## TaTcTe₄ in bilayer form
ML-r2SCAN+rVV10 results
remark: this method failed a lab check
work of separation W_sep: 0.346 J m⁻²